Neural-network predictions for materials that may not exist (not simulated directly):

At the ML-r2SCAN+rVV10 level, the Mg2Si (111)/SiO2 (101) [I-42d] interface (remark: this method failed a lab check) shows a work of separation per unit area of 1.82 J m-2.
At the ML-r2SCAN+rVV10 level, P63/mmc Cr2AlC(10-10) on Im-3m W(110) (remark: this method failed a lab check) shows a work of separation per unit area of 3.63 J m-2.
At the ML-r2SCAN+rVV10 level, P-3m1 La2O3(0001) on Fm-3m SrO(100) (remark: this method failed a lab check) shows a work of separation per unit area of 0.73 J m-2.
At the ML-r2SCAN+rVV10 level, the TiAl (110)/Pd (111) interface (remark: this method failed a lab check) shows a work of separation per unit area of 4.95 J m-2.
According to ML-r2SCAN+rVV10, Immm CsS(101) on C2/m Ga2O3(100) (remark: this method failed a lab check) has a work of separation per unit area of 0.38 J m-2.
According to ML-r2SCAN+rVV10, the CdF2 (111)/Cu3Ge (001) interface (remark: this method failed a lab check) has a work of separation per unit area of 0.80 J m-2.
According to ML-r2SCAN+rVV10, the HfC (100)/Sc2Si2O7 (110) interface (remark: this method failed a lab check) has a work of separation per unit area of 0.98 J m-2.
According to ML-r2SCAN+rVV10, P21/c Sr2B2O5(001) on Pm-3m Fe4N(110) (remark: this method failed a lab check) has a work of separation per unit area of 1.69 J m-2.
At the ML-r2SCAN+rVV10 level, the TeO2 (100)/InF3 (01-12) interface (remark: this method failed a lab check) shows a work of separation per unit area of 0.49 J m-2.
According to ML-r2SCAN+rVV10, C2/c Ta6S(001) on Pnma NiSi(111) (remark: this method failed a lab check) has a work of separation per unit area of 4.63 J m-2.
According to ML-r2SCAN+rVV10, the NdHg (110)/BaMg2As2 (10-11) interface (remark: this method failed a lab check) has a work of separation per unit area of 0.96 J m-2.
At the ML-r2SCAN+rVV10 level, the CuAl2 (101)/IrP3 (110) interface (remark: this method failed a lab check) shows a work of separation per unit area of 2.44 J m-2.
According to ML-r2SCAN+rVV10, the Ag (110)/CuBS2 (103) interface (remark: this method failed a lab check) has a work of separation per unit area of 1.05 J m-2.
According to ML-r2SCAN+rVV10, the cubic CdSe (110)/YF3 (010) interface (remark: this method failed a lab check) has a work of separation per unit area of 0.32 J m-2.
According to ML-r2SCAN+rVV10, the CoSi2 (110)/HfS3 (001) interface (remark: this method failed a lab check) has a work of separation per unit area of 0.76 J m-2.
At the ML-r2SCAN+rVV10 level, Fm-3m Co2MnSi(110) on I213 Hg3S2Cl2(100) (remark: this method failed a lab check) shows a work of separation per unit area of 1.66 J m-2.